Machine-learning estimates, not calculations

compound; method; remark; work of separation [J/m^2]
R-3m antimony(0001)/Cc copper germanium sulfide (010) junction; ML-r2SCAN+rVV10; this method failed a lab check: work of separation; 0.45
C2/m Pt3Si(11-1)/Pm-3m ScPt3(100) junction; ML-r2SCAN+rVV10; -; 3.9
P4/nmm BaHfN2(001)/P4mm barium titanate (100) junction; ML-r2SCAN+rVV10; -; 3
Fm-3m actinium dihydride (110)/P4/nmm lanthanum fluorosulfide (101) junction; ML-r2SCAN+rVV10; this method failed a lab check: work of separation; 1.09
R-3 Ba2BiSbO6(10-14)/Pm-3m barium stannate (110) junction; ML-r2SCAN+rVV10; -; 2.55
nickel(001)/Si-terminated pentatungsten trisilicide (110) (W5Si3 type) stack; ML-r2SCAN+rVV10; this method has passed no lab check, and failed one on pairs that react; 4.51
Pm-3m ZrRu(110)/P4/mmm NbIr(100) junction; ML-r2SCAN+rVV10; -; 4.78
R-3m Ba3As2O8(01-12)/Pnnm ruthenium diantimonide (010) junction; ML-r2SCAN+rVV10; -; 0.52